Predictions of a model fitted to DFT for known or invented materials (not simulated directly).

With ML-r2SCAN+U, we obtain for Al2MgMnO6 [P21/c] an E_f of -2.84 eV per atom.

With ML-r2SCAN, we obtain for LuRh2Y [Fm-3m] a shear modulus μ of 43.5 GPa.